Estimates, from a fitted model

Columns: ML-estimated ionization potential I_p [eV]; ML-estimated formation enthalpy [eV per atom]
Cd2 O17 Rh10: 5.21 -1.0
KGeF3: 7.07 -2.6
GeH6CI3N: 5.48 -0.28
Sb2 Se5: 5.27 -0.17
SnH5CCl3Sb2: 6.22 -0.37
Cl3 In1: 8.96 -1.4
Eu1 I3: 5.97 -1.5
Ba0.5Zn0.5S: 5.95 -1.7
orthorhombic Cl3 N1 (Pnma, No. 62): 8.14 0.08
Zr3H20C5N3Cl13: 7.67 -0.9
Cu1 Mg3 Se1 Te3: 5.78 -0.9
monoclinic Cd1 H4 Li4 N6 S4 (C2/c, No. 15): 5.99 -0.32
Ag3 Bi1 S3: 5.38 -0.21
FeCuSF: 5.31 -1.1
H6 I3 N1 O1 Pb1: 5.85 -0.59
Br8 C2 Cl1 Rb1: 7.36 -0.38
SiH6CNCl3: 7.74 -0.66
NaLi0.99K0.01S: 4.89 -1.4
Cu3 S3 Y1: 5.09 -1.0
SeBr2: 6.73 -0.21
BaCaIn2Si2N6: 4.62 -1.0
Sr5AlSn2AsP6: 4.10 -1.0
Br7 Rb1 Sn3: 6.22 -1.1
Cl1 O1: 8.76 -0.15